formula & symmetry & functional & ω_p [eV] \\
\hline
cubic AuBaSrZn & #216 & ML-DFT-r2SCAN & 4.6 \\